Rough figures, taken from calculations and perturbed at random.

Property: (0/1+) charge transition level below the CBM; system: N on C's site next to a vacancy of Si in 4H-SiC (P63mc) (remark: N_C–v_Si can rearrange into a lower defect); approximate HSE06 value: 2.63 eV.
The approximate HSE06 result for the (0/1+) charge transition level above the VBM of interstitial O (O$_{i}$) in monoclinic InGaZnO$_4$ (P2/m, ordered alloy structure) is 0.59 eV.
The approximate r2SCAN result for the E$_b$ for O$_{S}$[0] + Re$_{Mo}$[1+] -> (O$_{S}$–Re$_{Mo}$)[1+] (isolated defects minus complex) of O on S's site next to Re on Mo's site in 2H-MoS2 (P63/mmc) (remark: the donor level of Re_Mo is probably too deep) is about -0.24 eV.
The 3D migration barrier obtained with approximate HSE06 for Ge hopping between interstitial positions in Si (2+ charge state) (remark: In r2SCAN, at the highest saddle, a mostly empty level lies below the host's valence edge, so the defect may not quite hold this charge there) is about 1.7 eV.
